Surrogate-model predictions

formula, method, remark, interface separation energy [J/m^2]
lanthanum (0001) (P6₃/mmc) grown on LiPd (101̄0) (P6̄m2), ML-predicted r2SCAN+rVV10, -, 3.1
R-3m Pt3Te4(0001) on Pm-3m MgAu(111), ML-predicted r2SCAN+rVV10, -, 1
Pm-3m NiAl(110) on P-3m1 La2O3(01-11), ML-predicted r2SCAN+rVV10, this method failed a lab check: work of separation, 1
R-3m Sr3P2O8(01-12) on R-3c GaF3(01-12), ML-predicted r2SCAN+rVV10, -, 1.2
R-3m PtTe(0001) on Cmcm CaSO4(100), ML-predicted r2SCAN+rVV10, this method failed a lab check: work of separation, 0.2
P63/mmc Dy(10-10) on I41md NbAs(001), ML-predicted r2SCAN+rVV10, -, 3.5
yttrium monoselenide (100) (Fm3̄m) grown on NaRhO₂ (0001) (R3̄m), ML-predicted r2SCAN+rVV10, this method failed a lab check: work of separation, 0.4
platinum manganese (001) (P4/mmm) grown on tungsten mononitride (0001) (P6̄m2), ML-predicted r2SCAN+rVV10, -, 5.2
tantalum nitride (101̄0) (P6̄m2) grown on niobium diboride (112̄0) (P6/mmm), ML-predicted r2SCAN+rVV10, -, 2.3
Pnma Ru2Si(100) on P21/m Ir4Si5(100), ML-predicted r2SCAN+rVV10, -, 4.2
YRh₂ (110) (Fd3̄m) grown on LaRh₂ (110) (Fd3̄m), ML-predicted r2SCAN+rVV10, -, 4.3
HoRh (111) (Pm3̄m) grown on RuGa₂ (010) (Fddd), ML-predicted r2SCAN+rVV10, this method failed a lab check: work of separation, 3.6